Crystal & Symmetry & Functional & Remark & Result \\
\hline
Be₂S₂₅Si₅Sr₁₀Zn₃ & #9 & ML-r2SCAN meta-GGA & - & shear modulus 24.5 GPa \\
L12 CuAu₃ (110)/trigonal BaMg₂P₂ (10-11) stack & - & ML-r2SCAN+rVV10 & this method failed a lab check & work of separation 1.60 J/m² \\
Ti₂N/GaN (000-1) Schottky contact & - & ML-r2SCAN meta-GGA & - & interface energy -0.05 J/m² \\
Cs7RbAg6SnGe3Te15 & P21/m & ML-r2SCAN+rVV10 & - & mean electron mass 0.65 electron masses \\